Rough figures, taken from calculations and perturbed at random

formula, space group, system, theory, remark, result
rutile SnO2, P42/mnm, "Pd(i) migration, 2+ charge state", approximate r2SCAN meta-GGA, -, migration barrier (along [0 0 1]) 1.3 eV
orthorhombic YF3, Pnma, "Ge(i) migration, 4+ charge state", approximate r2SCAN meta-GGA, -, migration barrier (along [0 1 0]) 1.57 eV
wurtzite GaN, P63mc, "As(i) migration, 1- charge state", approximate r2SCAN meta-GGA, "In r2SCAN a form with the displaced host atom further from the guest, or the host further rearranged, lies up to 0.3 eV below the lowest compact form", migration barrier (within the (0 0 1) plane) 1.6 eV
zincblende CdTe, F-43m, "Ru(i) migration, 2+ charge state, unpaired electrons: 4", approximate r2SCAN meta-GGA, "The search reached its limit of time before it had tried every likely hop, so a lower path is likelier than usual", migration barrier (in all three dimensions) 0.4 eV
orthorhombic NiSi, Pnma, titanium–vacancy pair moving on the nickel sublattice, approximate r2SCAN meta-GGA, "The lowest form has the vacancy as far from the guest as the definition allows, so they may repel, and be kept together only by the definition", migration barrier (along [0 1 0]) 1.88 eV
fluorite-type NiSi2, Fm-3m, arsenic–vacancy pair moving on the silicon sublattice, approximate r2SCAN meta-GGA, -, migration barrier (in all three dimensions) 1.65 eV
zincblende ZnS, F-43m, "sodium–vacancy pair moving on the zinc sublattice, 3- charge state", approximate HSE06 hybrid DFT, "The guest and the vacancy have formal charges of one sign, so they may repel, and be kept together only by the definition; In r2SCAN a form with the empty site further from the guest, or the host further rearranged, lies up to 0.3 eV below the lowest compact form; The r2SCAN search in 216 sites also met a path whose top is at only about 0.9 eV", migration barrier (in all three dimensions) 1.01 eV
zincblende ZnSe, F-43m, "Mg(i) migration, 2+ charge state", approximate HSE06 hybrid DFT, -, migration barrier (in all three dimensions) 0.88 eV
tetragonal ZrO2, P42/nmc, "Cl(i) migration, 1- charge state", approximate r2SCAN meta-GGA, "The r2SCAN search in the smaller supercell gave a path whose top lies 0.7 eV above this path's highest saddle in that same cell; With this defect the whole of the smaller supercell can distort from the tetragonal structure, and fall in r2SCAN by 1.8 eV; The lowest form's or the saddle's largest moves, in the smaller cell and then in HSE06, add up to over 0.8 Å, so HSE06's value is less sure", migration barrier (within the (0 0 1) plane) 0.77 eV
bulk 2H-WSe2, P63/mmc, "Br(i) migration, 1+ charge state", approximate HSE06 hybrid DFT, -, migration barrier (within the (0 0 1) plane) 0.33 eV
zincblende InP, F-43m, "N(i) migration, 1+ charge state, unpaired electrons: 2", approximate r2SCAN meta-GGA, "If the spin changes on the way, to 0 unpaired electrons, the barrier in r2SCAN could be as low as 1.08 eV; If the spin changes on the way, to 0 unpaired electrons, the barrier in HSE06 could be as low as 1.18 eV", migration barrier (in all three dimensions) 1.46 eV
zircon-type HfSiO4, I41/amd, "Ta(i) migration, 5+ charge state", approximate r2SCAN meta-GGA, -, migration barrier (along [0 0 1]) 1.01 eV